Neural-network predictions for materials that may not exist (not first-principles results):

amorphous HfO₂–Y₂O₃–Al₂O₃ (84.4 mol% HfO₂, 8.7 mol% Y₂O₃, 6.9 mol% Al₂O₃) was studied in ML-r²SCAN+rVV10 (remark: a learned potential made the glass), where its energy of formation equals -3.7 eV/atom.
RuPS(100) in P2₁/c was studied in ML-r²SCAN+rVV10, where its ionization energy equals 5.5 eV.
Within ML-r²SCAN+D3, amorphous Si₂₃Te₂₄Se₅₃ (at.%) (remark: a learned potential made the glass) is found to have a predicted band gap (tail states excluded) of 1.6 eV.
Ca₅Al₂In₂SO₁₃ in P1̄ was studied in ML-DFT-r2SCAN, where its m_e* equals 0.7 m0.
Mg₁₃Cu₄O₁₇ in P4₂/mnm was studied in ML-r²SCAN+U and HSE06, where its electronic contribution to the dielectric constant equals 3.6.
C₁₂H₁₆Te₂ in P2₁ was studied in ML-DFT-HSE06, where its predicted electronic band gap equals 3.5 eV.
Within ML-r²SCAN+rVV10, ZnCrTeO6 in P21212 (remark: without LO-TO splitting) is found to have a highest phonon wavenumber at q = 0 (without LO–TO splitting) of 875 cm⁻¹.
amorphous Ge43Se32Sn25 was studied in ML-DFT-r2SCAN (remark: a learned potential made the glass), where its static relative permittivity ε_r equals 32.